Within ML-r2SCAN meta-GGA, GdCu4Ag6 (space group P-6m2) is found to have an elastic stiffness constant C11 of 144 GPa.

Within ML-r2SCAN+U, Be8Co3Cu2Ni3P6O31 (space group P-1, triclinic) is found to have an elastic stiffness constant C11 of 259 GPa.

La4MgGa8AgPd3Pt3 (space group P-1, triclinic) was studied in ML-r2SCAN meta-GGA, where its elastic stiffness constant C11 equals 142 GPa.

Within ML-r2SCAN meta-GGA, D019 Zr3Al is found to have an elastic stiffness constant C11 of 173 GPa.

Within ML-r2SCAN meta-GGA, WTa3Ti6 (space group P-1) is found to have an elastic stiffness constant C11 of 229 GPa.

AcSbO4 (space group P21/c, monoclinic) was studied in ML-r2SCAN meta-GGA, where its elastic stiffness constant C11 equals 163 GPa.

Within ML-r2SCAN meta-GGA, La2IrTeGe4 (space group Amm2, orthorhombic) is found to have an elastic stiffness constant C11 of 123 GPa.

CoCr2Al20 (space group Fd-3m) was studied in ML-r2SCAN meta-GGA, where its elastic stiffness constant C11 equals 195 GPa.